Crystal  Theory  Remark  Conduction band offset ΔEc (positive if lower in AlAs0.3125Sb0.6875) [eV]
AlSb0.6875As0.3125/GaSb0.875As0.125, pseudomorphic on In0.75Al0.25As(110)  ML-HSE06 + SOC  this method failed a lab check  -0.2